Estimated by a model fitted to DFT

wurtzite GaN [P63mc], Si on Ga's site next to interstitial Cr by estimated HSE06 (remark: shallow levels aren't counted) -> double donor level (2+/1+) below E_c 1.04 eV
monoclinic Ga2O3, Ga self-interstitial next to Re at the Ga position (Ga_i–Re_Ga) by ML-predicted HSE06 (remark: shallow levels aren't counted) -> transition level (3+/1+) below E_c 0.73 eV
α-quartz SiO2 [P3221], Se at the O position next to Al at the Si position (Se_O–Al_Si) by ML-HSE06 (remark: shallow levels aren't counted) -> triple donor level (3+/2+) below E_c 6.89 eV
baddeleyite (ZrO2), Ge at the Zr position next to Ba at the Zr position (Ge_Zr–Ba_Zr) by estimated HSE06 (remark: shallow levels aren't counted) -> transition level (2−/4−) below E_c 0.91 eV
alpha-Al2O3 [R-3c], Mn interstitial next to Li at the Al position (Mn_i–Li_Al) by ML-estimated HSE06 (remark: shallow levels aren't counted) -> double acceptor level (1−/2−) below E_c 1.59 eV
alpha-quartz GeO2 [P3121], Ga at the Ge position next to As at the O position (Ga_Ge–As_O) by ML-predicted HSE06 (remark: shallow levels aren't counted) -> donor level (1+/0) below E_c 2.99 eV